At the ML-r2SCAN+rVV10 shifted to the HSE06 gap level, monoclinic Br₅CeCl₇Cs₉ (space group Cm, no. 8) shows a lowest photon energy with direct absorption coefficient α_dir ≥ 1 μm⁻¹ of 6.32 eV.
At the ML-r2SCAN shifted to the HSE06 gap level, LaMgInS3 (space group Pnma) shows a lowest photon energy with direct absorption coefficient α_dir ≥ 1 μm⁻¹ of 2.24 eV.
At the ML-r2SCAN+rVV10 shifted to the HSE06 gap level, triclinic C₂₁H₁₆NOP (space group P1̄, no. 2) shows a lowest photon energy with direct absorption coefficient α_dir ≥ 1 μm⁻¹ of 3.99 eV.
According to ML-r2SCAN+U+rVV10 shifted to the HSE06 gap, Cs4Ti2InIrI12 (space group C2/m) has a lowest photon energy with direct absorption coefficient α_dir ≥ 1 μm⁻¹ of 1.64 eV.
At the ML-r2SCAN+rVV10 shifted to the HSE06 gap level, orthorhombic As₁₆Ge₉S₆Se₂Te₃ (space group Fmm2, no. 42) shows a lowest photon energy with direct absorption coefficient α_dir ≥ 1 μm⁻¹ of 1.32 eV.
At the ML-r2SCAN shifted to the HSE06 gap + spin-orbit coupling level, tetragonal GaInTe₄Zn (space group I4̄, no. 82) shows a lowest photon energy with direct absorption coefficient α_dir ≥ 1 μm⁻¹ of 1.76 eV.
At the ML-r2SCAN+rVV10 shifted to the HSE06 gap level, orthorhombic Br₂ClFLi₄ (space group Pmn2₁, no. 31) shows a lowest photon energy with direct absorption coefficient α_dir ≥ 1 μm⁻¹ of 6.52 eV.
At the ML-r2SCAN shifted to the HSE06 gap level, tetragonal ClLu₃O₄ (space group P4₂/mmc, no. 131) shows a lowest photon energy with direct absorption coefficient α_dir ≥ 1 μm⁻¹ of 5.93 eV.
According to ML-r2SCAN+rVV10 shifted to the HSE06 gap, monoclinic C₈H₁₆Br₂O₂Pt (space group C2/c, no. 15) has a lowest photon energy with direct absorption coefficient α_dir ≥ 1 μm⁻¹ of 4.12 eV.
According to ML-r2SCAN+rVV10 shifted to the HSE06 gap, triclinic C₁₂H₁₄F₄N₄O₂Pt (space group P1̄, no. 2) has a lowest photon energy with direct absorption coefficient α_dir ≥ 1 μm⁻¹ of 3.79 eV.
According to ML-r2SCAN+rVV10 shifted to the HSE06 gap, Rb2BeTe2 (space group Ibam) has a lowest photon energy with direct absorption coefficient α_dir ≥ 1 μm⁻¹ of 3.58 eV.
According to ML-r2SCAN shifted to the HSE06 gap, monoclinic Ag₂F₈MnTi (space group P2/m, no. 10) has a lowest photon energy with direct absorption coefficient α_dir ≥ 1 μm⁻¹ of 3.10 eV.
At the ML-r2SCAN+rVV10 shifted to the HSE06 gap level, UO2(OLi)2 (space group Cmce) shows a lowest photon energy with direct absorption coefficient α_dir ≥ 1 μm⁻¹ of 4.19 eV.
At the ML-r2SCAN shifted to the HSE06 gap level, orthorhombic CdO₄Se (space group Cmcm, no. 63) shows a lowest photon energy with direct absorption coefficient α_dir ≥ 1 μm⁻¹ of 4.93 eV.
According to ML-r2SCAN+U+rVV10 shifted to the HSE06 gap, trigonal Cl₆MnNaPu (space group P3̄1c, no. 163) has a lowest photon energy with direct absorption coefficient α_dir ≥ 1 μm⁻¹ of 4.52 eV.
According to ML-r2SCAN shifted to the HSE06 gap, trigonal O₄PdSm₂ (space group P3̄, no. 147) has a lowest photon energy with direct absorption coefficient α_dir ≥ 1 μm⁻¹ of 2.62 eV.
At the ML-r2SCAN+rVV10 shifted to the HSE06 gap level, Nb4Tl8S3Cl20O (space group P31) shows a lowest photon energy with direct absorption coefficient α_dir ≥ 1 μm⁻¹ of 2.89 eV.
According to ML-r2SCAN+U shifted to the HSE06 gap, tetragonal F₁₄FeNiP₂Sr (space group I4̄2m, no. 121) has a lowest photon energy with direct absorption coefficient α_dir ≥ 1 μm⁻¹ of 5.87 eV.
According to ML-r2SCAN shifted to the HSE06 gap, triclinic Hf₁₅O₃₂V (space group P1, no. 1) has a lowest photon energy with direct absorption coefficient α_dir ≥ 1 μm⁻¹ of 4.38 eV.
At the ML-r2SCAN shifted to the HSE06 gap level, monoclinic CaO₄Sr (space group C2/m, no. 12) shows a lowest photon energy with direct absorption coefficient α_dir ≥ 1 μm⁻¹ of 5.10 eV.
According to ML-r2SCAN+rVV10 shifted to the HSE06 gap, rhombohedral C₆H₁₂Cl₂MnSe₂ (space group R3̄c, no. 167) has a lowest photon energy with direct absorption coefficient α_dir ≥ 1 μm⁻¹ of 4.50 eV.
According to ML-r2SCAN shifted to the HSE06 gap, monoclinic GaHfO₅Sc (space group C2/c, no. 15) has a lowest photon energy with direct absorption coefficient α_dir ≥ 1 μm⁻¹ of 5.78 eV.
At the ML-r2SCAN shifted to the HSE06 gap level, cubic F₆SnTe (space group Fm3̄m, no. 225) shows a lowest photon energy with direct absorption coefficient α_dir ≥ 1 μm⁻¹ of 3.42 eV.
At the ML-r2SCAN+U shifted to the HSE06 gap level, CsTlCoO3 (space group P-1) shows a lowest photon energy with direct absorption coefficient α_dir ≥ 1 μm⁻¹ of 1.99 eV.